Surrogate-model predictions

At the ML-HSE06 level, Ti on Ga's site next to interstitial F in β-Ga2O3 (C2/m) shows an energy released by the reaction Ti_Ga(+1) + F_i(0) → Ti_Ga–F_i(+1) of 0.25 eV.
At the ML-HSE06 level, Sb replacing a Si atom paired with a F_i interstitial in alpha-quartz SiO2 (P3221) (remark: shallow levels aren't counted) shows a ε(+1/0) − E_V of 0.33 eV.
At the surrogate HSE06 level, a nearest-neighbor pair of a Lu atom occupying a Si site and Be on the C site in 4H-SiC (P63mc) (remark: shallow levels aren't counted) shows a transition level above valence band (+2/+1) of 0.22 eV.
At the estimated HSE06 level, a complex of substitutional In on the Ge sublattice and a Be atom at an interstitial site in diamond-cubic Ge (Fd-3m) shows a Fermi-level-dependent binding energy at the conduction band's bottom of 0.25 eV.